Output of a DFT surrogate:

- Zr3SiN2 in P6_3/mmc, hexagonal, N and Zr on each other's sites, charge: 0: ML-r²SCAN close anti-site pair energy 8.75 eV
- Sc3Ru2Hf3 in Cmcm, orthorhombic, Ru and Hf on each other's sites, charge: 0: ML-r²SCAN close anti-site pair energy 2.20 eV
- ordered Zr2Sn0.125Si0.875 in I422, tetragonal, Sn and Zr on each other's sites, charge: 0: ML-r²SCAN close anti-site pair energy 2.36 eV
- NbK6Ge6 in P6/mmm, hexagonal, Ge and K on each other's sites, charge: 0: ML-r²SCAN close anti-site pair energy 1.95 eV
- H3PO4 in P2_1/c, monoclinic, P and H on each other's sites, charge: 0: ML-r²SCAN close anti-site pair energy 3.54 eV
- CuMgGe in P6_3/mmc, hexagonal, Ge and Mg on each other's sites, charge: 0: ML-r²SCAN close anti-site pair energy 1.31 eV
- Hf5FeRh4 in P4/mmm, tetragonal, Rh and Fe on each other's sites, charge: 0: ML-r²SCAN close anti-site pair energy -0.02 eV
- YMg4 in I4/m, tetragonal, Mg and Y on each other's sites, charge: 0: ML-r²SCAN close anti-site pair energy 0.62 eV
- Mg2TiZn8NiAu3 in I4mm, tetragonal, Au and Ti on each other's sites, charge: 0: ML-r²SCAN close anti-site pair energy 0.78 eV
- IrSn2 in I4/mcm, tetragonal, Ir and Sn on each other's sites, charge: 0: ML-r²SCAN close anti-site pair energy 2.72 eV
- Mg3TePS2N3 in P-1, triclinic, Te and Mg on each other's sites, charge: 0: ML-r²SCAN close anti-site pair energy 4.12 eV
- C8H7N3OS in Immm, orthorhombic, N and H on each other's sites, charge: 0: ML-r²SCAN close anti-site pair energy 0.44 eV
- ScSbGa2 in P-3m1, trigonal, Sb and Ga on each other's sites, charge: 0: ML-r²SCAN close anti-site pair energy 1.35 eV
- ScRh in Pm-3m, cubic, Rh and Sc on each other's sites, charge: 0: ML-r²SCAN close anti-site pair energy 4.14 eV
- MgVGe in P4/nmm, tetragonal, Mg and V on each other's sites, charge: 0: ML-r²SCAN close anti-site pair energy 1.55 eV
- MgIr4Al3 in P4/mmm, Al and Mg on each other's sites, charge: 0: ML-r²SCAN close anti-site pair energy 0.41 eV
- FeNiP6 in Pna2_1, orthorhombic, Fe and Ni on each other's sites, charge: 0: ML-r²SCAN close anti-site pair energy 1.05 eV
- perovskite GdCoO3, Co and Gd on each other's sites, charge: 0: ML-r2SCAN+U close anti-site pair energy 3.71 eV
- La6Zn23As in Fm-3m, cubic, La and Zn on each other's sites, charge: 0: ML-r²SCAN close anti-site pair energy 2.96 eV
- BaCoSi in P4/nmm, tetragonal, Co and Si on each other's sites, charge: 0: ML-r2SCAN+rVV10 close anti-site pair energy 3.35 eV
- Pb2MoTiO6 in I4mm, tetragonal, Ti and Mo on each other's sites, charge: 0: ML-r²SCAN close anti-site pair energy 0.05 eV
- CaPd2Ga2 in I4/mmm, Ga and Pd on each other's sites, charge: 0: ML-r²SCAN close anti-site pair energy 1.03 eV
- LaFeB in Cmcm, orthorhombic, B and Fe on each other's sites, charge: 0: ML-r²SCAN close anti-site pair energy 1.95 eV
- YScGe in I4/mmm, Y and Sc on each other's sites, charge: 0: ML-r²SCAN close anti-site pair energy 0.79 eV